Machine-learning estimates

We ran an ML model of a learned potential on amorphous Se29Sb10S61 and found that its dens. is 3.13 g cm⁻³.

When amorphous Te57La43 oxynitride with 23% N is calculated with an ML model of a learned potential, the dens. is 5.30 g cm⁻³.

We ran an ML model of a learned potential on amorphous 62.1SiO$_{2}$-29.7Al$_{2}$O$_{3}$-8.3La$_{2}$O$_{3}$ (mol%) and found that its dens. is 3.02 g cm⁻³.

We ran an ML model of a learned potential on amorphous As90Sc10 oxynitride with 19% N and found that its dens. is 3.93 g cm⁻³.